Formula; Symmetry; Functional; Birefringence at long wavelengths
HgMnHF6; P1; ML-r2SCAN+U shifted to the HSE06 gap; 0.15
La7Mg8ScCu7AgS24; Pnma; ML-r2SCAN shifted to the HSE06 gap; 0.05
BaY₂WO₆; P2₁/c, no. 14; ML-r2SCAN shifted to the HSE06 gap; 0.08
FrYTe₄; P4/nbm, no. 125; ML-r2SCAN+rVV10 shifted to the HSE06 gap; 0.8
Si₁₂H₁₆Cl₂O₃S; P1̄, no. 2; ML-r2SCAN+rVV10 shifted to the HSE06 gap; 0.13
MgCoTeO₆; P312, no. 149; ML-r2SCAN+U shifted to the HSE06 gap; 0.27
C₄Na₅O₃F₃; C2, no. 5; ML-r2SCAN+rVV10 shifted to the HSE06 gap; 0.22
Rb₂Ag(CO₃)₂; C2/m, no. 12; ML-r2SCAN shifted to the HSE06 gap; 1.4
H₄C₃N₂ClO₄; P321, no. 150; ML-r2SCAN+rVV10 shifted to the HSE06 gap; 0.15
ordered Mg₀.₅Zn₀.₅PuO₄; Cmmm, no. 65; ML-r2SCAN shifted to the HSE06 gap; 0.4
NH4N2MoO2F5; P21/m; ML-r2SCAN+rVV10 shifted to the HSE06 gap; 0.20
CsSr₂AtO₆; P3̄m1, no. 164; ML-r2SCAN shifted to the HSE06 gap; 0.04
Mg₂ScWO₆; C2/m, no. 12; ML-r2SCAN+U shifted to the HSE06 gap; 0.07
Na3ErV2O8; P-3m1; ML-r2SCAN shifted to the HSE06 gap; 0.07
Rb3AgSe2; R-3c; ML-r2SCAN+rVV10 shifted to the HSE06 gap; 0.23
ScBi₃Te₆; P2₁/m, no. 11; ML-r2SCAN+rVV10 shifted to the HSE06 gap; 0.3
BiAtF₂; C2/m, no. 12; ML-r2SCAN+rVV10 shifted to the HSE06 gap; 0.3
C₁₈H₆Ag₂N₁₄; P2₁/c, no. 14; ML-r2SCAN+rVV10 shifted to the HSE06 gap; 0.6
ordered Sr₀.₇₅Ca₀.₂₅NiO₂; C2/m, no. 12; ML-r2SCAN+U shifted to the HSE06 gap; 0.13
SrGa₂P₂; R3̄m, no. 166; ML-r2SCAN shifted to the HSE06 gap; 0.15
H28C20S5N14O4; C2/c; ML-r2SCAN+rVV10 shifted to the HSE06 gap; 0.3
Sr2BaPuO6; P21/c; ML-r2SCAN shifted to the HSE06 gap; 0.04
C₁₄H₁₅Sb₃O₃; P1̄, no. 2; ML-r2SCAN+rVV10 shifted to the HSE06 gap; 0.20
YRhF₄; Cmcm, no. 63; ML-r2SCAN shifted to the HSE06 gap; 0.4
NaBO₂; P6₃/m, no. 176; ML-r2SCAN shifted to the HSE06 gap; 0.06
K₃Ag₃P₂; R3̄m, no. 166; ML-r2SCAN+rVV10 shifted to the HSE06 gap; 0.20
KSiBr₂F₁₅; C2/c, no. 15; ML-r2SCAN shifted to the HSE06 gap; 0.07
Ge₃Co₂Se₇; Cmc2₁, no. 36; ML-r2SCAN+U shifted to the HSE06 gap; 0.21
Na₂CoSi₂O₆; Fdd2, no. 43; ML-r2SCAN+U shifted to the HSE06 gap; 0.008
K₂Mg₂BiAs; P4mm, no. 99; ML-r2SCAN shifted to the HSE06 gap + SOC; 0.12
As₈H₁₉ClRbNi; P1̄, no. 2; ML-r2SCAN+rVV10 shifted to the HSE06 gap; 0.24
Ca₁₁Mn₂N₁₀; Cm, no. 8; ML-r2SCAN shifted to the HSE06 gap; 0.17